Values estimated by a neural network for known or invented materials.

[ML-HSE06 hybrid DFT] C13H9ClN2O4 (space group P21, #4): estimated band gap = 3.20 eV
[ML-GW (G0W0 from r2SCAN)] PbSn4Te5 (space group P-1): estimated band gap = 0.66 eV
[ML-HSE06+D3] ordered Rb0.5Li1.5Te (space group C2/m, #12): estimated band gap = 3.22 eV
[ML-HSE06 hybrid DFT] MgBe2Ge3Cl6O6 (space group P-1, #2): estimated band gap = 5.38 eV
[ML-HSE06 hybrid DFT] Sr3NiOs2O9 (space group P-3m1, #164): estimated band gap = 2.43 eV
[ML-HSE06 hybrid DFT] Zn2SnSiP4 (space group P21, #4): estimated band gap = 1.91 eV
[ML-HSE06 hybrid DFT] SrGe(AsO4)2 (space group C2/m, #12): estimated band gap = 4.99 eV
[ML-HSE06 hybrid DFT] TiNbV3ZnO13 (space group P-1, #2): estimated band gap = 3.77 eV
[ML-HSE06 hybrid DFT] Ta3TiCdIrO12 (space group P41212): estimated band gap = 2.66 eV
[ML-HSE06 hybrid DFT] Hg2W3MoSe6S2 (space group P-3m1, #164): estimated band gap = 0.81 eV
[ML-GW (G0W0 from r2SCAN)] PrRuO4 (space group P21/c) (remark: 4f levels left out): estimated band gap = 1.47 eV
[ML-HSE06 hybrid DFT] Ta5CN4 (space group P63/mmc, #194): estimated band gap = 0.00 eV